Surrogate-model predictions

At the surrogate HSE06 level, interstitially diffusing In [+3] in ZnO (wurtzite) shows a diffusion barrier of 1.04 eV. At the ML-HSE06 level, Cu on interstitial sites carrying total charge +2 in YF3 (orthorhombic) shows a migration barrier of 1.46 eV.